Crystal  Theory  Remark  Ec(second layer) - Ec(first layer) [eV]
interface of β-Al1.25In0.5Ga0.25O3 with β-Ga0.5Al1.5O3 on a (010) β-AlGaO3 substrate  an ML model of a dielectric-dependent hybrid+SOC  this method failed a lab check  1.26
interface of potassium niobate with BiLu0.75Sc0.25O3 on a (001) SrZr0.5Sn0.5O3 substrate  an ML model of a dielectric-dependent hybrid+SOC  this method failed a lab check  1.51
interface of Ba0.5Ca0.5Hf0.25Sn0.75O3 with calcium stannate on a (001) GdScO3 substrate  an ML model of a dielectric-dependent hybrid+SOC  this method failed a lab check  -0.45
β-Al1.25In0.25Ga0.5O3/β-In0.25Ga1.75O3 on β-AlGaO3(010)  an ML model of a dielectric-dependent hybrid+SOC  this method failed a lab check  -1.03
β-Al1.25In0.5Ga0.25O3/β-Al0.75Ga1.25O3 on β-AlGaO3(−201)  an ML model of a dielectric-dependent hybrid+SOC  this method failed a lab check  0.08
interface of β-Ga1.25Al0.75O3 with β-AlGaO3 on a (−201) β-Al0.75Ga1.25O3 substrate  an ML model of a dielectric-dependent hybrid+SOC  this method failed a lab check  0.26
interface of Ca0.5Sr0.5TiO3 with Ca0.5Ba0.5SnO3 on a (001) LaScO3 substrate  an ML model of a dielectric-dependent hybrid+SOC  this method failed a lab check  -0.35
interface of LaY0.5In0.5O3 with Ba0.5Pb0.5Hf0.25Ti0.75O3 on a (001) BaSnO3 substrate  an ML model of a dielectric-dependent hybrid+SOC  this method failed a lab check  -2.84
interface of Pb0.5Sr0.5TiO3 with lanthanum gallate on a (001) SrTiO3 substrate  an ML model of a dielectric-dependent hybrid+SOC  this method failed a lab check  2.01
BaSnO3/Ba0.5Sr0.5ZrO3 on Ba0.5Pb0.5SnO3(001)  an ML model of a dielectric-dependent hybrid+SOC  this method failed a lab check  2.53
La0.5Y0.5InO3/BaTiO3 on LaInO3(001)  an ML model of a dielectric-dependent hybrid+SOC  this method failed a lab check  -1.42
β-Al0.75In0.25GaO3/β-AlGaO3 on β-Al1.25Ga0.75O3(001)  an ML model of a dielectric-dependent hybrid+SOC  this method failed a lab check  0.61